# Values estimated by a neural network for real and hypothetical materials (not calculations)

Task: estimate the ML-r2SCAN+U result for MgV3O(AsO4)3 (P2_1/m, monoclinic).
Answer: valence-band hole effective mass 8 m_e

Q: What does ML-r2SCAN+U give for NiMo2O7 (C2/c, monoclinic)?
A: The valence-band hole effective mass is 4 m_e.

Q: What does ML-DFT-r2SCAN give for Na2BeGeSe4 (I-4, tetragonal)?
A: The valence-band hole effective mass is 0.8 m_e.

Q: What does ML-r2SCAN+rVV10 give for CdH3SI3 (Pm, monoclinic)?
A: The valence-band hole effective mass is 1.4 m_e.

Task: estimate the ML-r2SCAN+rVV10 result for H21C24SeS2N3O6 (Cmcm, orthorhombic).
Answer: valence-band hole effective mass 6 m_e

Task: estimate the ML-DFT-r2SCAN result for Ba4PrTaAl2O14 (P-1, triclinic).
Answer: valence-band hole effective mass 5 m_e

Q: What does ML-r2SCAN+rVV10 give for C2H8Al2F6LiNO (Cmcm)?
A: The valence-band hole effective mass is 8 m_e.

Q: What does ML-r2SCAN+rVV10 give for Rb3Bi12Ru3Br8Cl (P-4, tetragonal)?
A: The valence-band hole effective mass is 2.8 m_e.